# Properties predicted by machine learning for real and hypothetical materials (not calculations)

The Sr–As antisite pair in rhombohedral SrGa2As2 [R-3m] (charge: 0) was studied in ML-r2SCAN+rVV10, where its energy required to interchange two atoms on nearby lattice sites equals 4.9 eV.
trigonal LaHfSbO6 [P-31c] was studied in ML-r²SCAN, where its me* equals 0.7 m_0.